Estimated by a model fitted to DFT

| crystal | theory | work of separation [J/m²] |
|---|---|---|
| R-3m NaYS2(0001) on P21/m PbTi3O7(001) | ML-estimated r2SCAN+rVV10 | 1.02 |